ML-r2SCAN+rVV10 predicts that a (001)-oriented surface of NaI [C2/m, no. 12] has a surface energy σ of 0.18 J/m².
ML-DFT (r2SCAN) gives a (010)-oriented surface of Ta$_{2}$MoN$_{3}$ [P$\bar{1}$, no. 2] a surface energy σ of 1.93 J/m².